LaPb3/AlN(000-1) Schottky junction / ML-r2SCAN with HSE06 band edges (remark: this method failed a lab check) / n-type Schottky barrier height: 3.0 eV
SrTi2O5 (space group Pnma), neutral O vacancy, under oxygen-rich conditions / ML-r2SCAN+U / E_form: 5.6 eV
glassy ZnBaOxNy (Zn:Ba = 58:42, O:N = 64:36) / ML-r²SCAN (remark: a learned potential made the glass) / dielectric constant κ (static): 17
GaSb/In0.125Ga0.875As0.25Sb0.75 heterojunction, pseudomorphic on InP(001) / ML-HSE06 + SOC (remark: this method failed a lab check) / ΔE_v (GaSb relative to In0.125Ga0.875As0.25Sb0.75): 0.2 eV
glassy SiGeOxNy (Si:Ge = 65:35, O:N = 62:38) / ML-r2SCAN+rVV10 (remark: a learned potential made the glass) / formation energy per atom: -1.8 eV atom⁻¹
Fe21Co3N8 (space group Pm), (10-1) surface / an ML model of the study of adsorption in HSE06+D4 (starting from r2SCAN's structures) / E_ads of OH (HSE06+D4): -0.9 eV
Ca2BiCrO6 (space group P21/c) / ML-r2SCAN+rVV10 / formation energy per atom: -2.4 eV atom⁻¹
Hf4SbC3S2 (space group P-3m1) / ML-GGA-PBEsol / K_0: 93 GPa
Na3Rh(CO2)6 (space group R-3m) / ML-r²SCAN / low-frequency dielectric constant: 5.0
W3Pd5 (space group Cmmm) / ML-r²SCAN / α_V/3 at 300 K: 9 ppm/K
AgZn3PS6 (space group P63mc) / ML-r²SCAN / valence-band hole effective mass: 1.6 m₀
NiAsPO6 (space group Cc) / ML-r2SCAN+rVV10 / elastic shear modulus: 88 GPa
ZnGa3Al3 (space group P63/m), (10-10) surface plane / ML-r²SCAN / surface energy σ: 0.6 J/m^2
BaPd2Zn (space group R-3m) / ML-r²SCAN / estimated band gap E_g: 0.0 eV
AlP0.8125Sb0.1875/In0.125Al0.625Ga0.25P on GaAs(001) / ML-HSE06 + SOC (remark: this method failed a lab check) / ΔE_c (In0.125Al0.625Ga0.25P relative to AlP0.8125Sb0.1875): 0.1 eV
Ba(110) bonded to TaN(10−11) (ε-TaN structure) / ML-r2SCAN+rVV10 (remark: this method failed a lab check) / ideal work of separation: 1.9 J/m^2
glassy Ti0.7Nb0.23Bi0.07O2.08 / ML-r²SCAN (remark: a learned potential made the glass) / dielectric constant κ (static): 31
Sr(OH)I (space group P63mc), (10-10) surface / ML-r²SCAN / ionisation energy: 6.1 eV
Sr8MgU3P11 (space group C2/m), (40-1) surface plane, from the bulk band edges / ML-HSE / ionisation energy: 3.9 eV
YAu/GaN(0001) Schottky junction / ML-r2SCAN with HSE06 band edges (remark: this method failed a lab check) / n-type Schottky barrier height: 1.1 eV
Ca3MgSe4 (space group I4/mmm), temperature: 300 / ML-r²SCAN / isotropic average of the lattice thermal conductivity tensor at 300 K without isotopic disorder (phonon Boltzmann equation, r2SCAN meta-GGA): 7 W/mK
rhodium metal (space group Fm-3m), Bi as a dilute alloying solute / ML-r²SCAN / solution energy relative to the elemental solute: 1.0 eV
monolayer PtS2 on ZrN(100) / ML-r2SCAN+rVV10 / work per unit area to rigidly separate the interface: 2.1 J/m^2
Sc2GeSe4 (space group C2/m), (001) surface plane / ML-r²SCAN / surface energy σ: 0.2 J/m^2
glassy Al0.74Si0.17W0.09O1.72 / ML-r2SCAN+rVV10 (remark: a learned potential made the glass) / Young's modulus (Y): 118 GPa
Sr2C3O8 (space group C2/m), neutral O vacancy, under oxygen-rich conditions / ML-r²SCAN / E_form: 4.2 eV
actinium oxyiodide (space group P4/nmm) / ML-HSE / estimated band gap E_g: 4.8 eV
SrCa2Si30Ni4Rh2 (space group P2/m), (001) surface / ML-r²SCAN / surface energy σ: 1.1 J/m^2
K0.5Ag0.5NbO3/KTaO3 on LaScO3(001) / an ML model of a dielectric-dependent hybrid + SOC (remark: this method failed a lab check) / ΔE_v (K0.5Ag0.5NbO3 relative to KTaO3): 0.4 eV
Ti2NbB6 (space group P6/mmm) / ML-r²SCAN / K_0: 275 GPa
Al(111) bonded to RuB2(210) (ruthenium diboride type) / ML-r2SCAN+rVV10 (remark: this method failed a lab check) / ideal work of separation: 2.8 J/m^2
Mg2Ga2Se4S (space group P-3m1), (0001) surface plane, from the bulk band edges / ML-HSE / ionisation energy: 5.4 eV